Learned estimates of DFT results for possibly hypothetical materials

formula; space group; functional; refractive index
Li5SeO(PO4)2; Ibam; ML-HSE06 hybrid DFT; 1.62
CaIn2TeSe6; C2/m; ML-r2SCAN and r2SCAN+rVV10; 3.1
Sr6TeSe2SO2; Imm2; ML-r2SCAN and r2SCAN+rVV10; 2.1
tungsten molybdenum sulfide (WMo2S6); P3m1; ML-HSE06 hybrid DFT; 3.3
manganese scandium titanium oxide (MnScTiO5); P-1; ML-HSE06, on the structure from r2SCAN+U, of the electrons alone, at long wavelengths; 2.2
W2MoSb4Se2; P3m1; ML-r2SCAN and r2SCAN+rVV10; 4.1
Li3Be3As2P; Cmme; ML-r2SCAN meta-GGA; 2.9
lithium tantalum niobium oxide (Li2TaNbO6); P4mm; ML-HSE06 hybrid DFT; 2.0
manganese aluminum niobium oxide (Mn2AlNbO6); P21/c; ML-HSE06 hybrid DFT; 2.2
cesium gallium aluminum telluride (Cs2GaAlTe4); I-4; ML-r2SCAN and r2SCAN+rVV10; 2.3
LaSc3(AlO3)4; R32; ML-HSE06 hybrid DFT; 2.0
C9H5ClN2OS; P-1; ML-r2SCAN meta-GGA; 1.8
BiSc3(BO3)4; R32; ML-HSE06 hybrid DFT; 1.9
radium magnesium iron hydride (RaMg2FeH8); P-1; ML-r2SCAN meta-GGA; 2.1
strontium calcium silver phosphide (SrCaAg2P2); P-3m1; ML-HSE06 hybrid DFT; 3.2
Ge4H6CuO6; P21/c; ML-HSE06 hybrid DFT; 1.7
cesium barium hydride (Cs2BaH4); I4/mmm; ML-HSE06 hybrid DFT; 1.7
silver indium oxide; P-3m1; ML-HSE06 hybrid DFT; 2.1
Mg2YLiTe4; P2/m; ML-r2SCAN meta-GGA; 2.8
iron aluminum nitride (Fe3AlN4); P-4m2; ML-r2SCANh, of the electrons alone, at long wavelengths; 3.1
NaSn2Br5; I4/mcm; ML-HSE06 hybrid DFT; 2.2
Ba3SrTa2Te2O13; P1; ML-HSE06, of the electrons alone, at long wavelengths; 2.1
Ba3CaFe2O6; P-3m1; ML-HSE06 hybrid DFT; 2.0
ScFe3O8F20; P1; ML-HSE06 hybrid DFT; 1.59
PdSiF6; R-3; ML-HSE06 hybrid DFT; 1.52
Al4In21Ga7Sb32; P-1; ML-r2SCAN and r2SCAN+rVV10; 3.8
bismuth beryllium sulfide (Bi2BeS4); C2/m; ML-HSE06 hybrid DFT; 2.9
SrLi3LuNbBr4F8; Pmm2; ML-r2SCAN, of the electrons alone, at long wavelengths; 1.7
Sr2CaIn2P4; C2/m; ML-HSE06 hybrid DFT; 2.9
NbIn4As3O15; P2/m; ML-HSE06 hybrid DFT; 2.0
Sr2Ca2P2Se; I4/mmm; ML-HSE06 hybrid DFT; 2.6
SmCo(SeO3)2Cl; P-1; ML-r2SCAN+U and HSE06; 1.8